monoclinic C6H2OF5 (#9) was studied in ML-r²SCAN+rVV10, where its hole mass equals 8.3 m_e.
Within ML-r²SCAN with HSE06 band edges, a Li interstitial in monoclinic Al2Ca4Si2O11 (#5) (under the most favorable growth conditions for the defect) (remark: further charges may be stable) is found to have a formation energy with Fermi level in mid gap of 1.36 eV.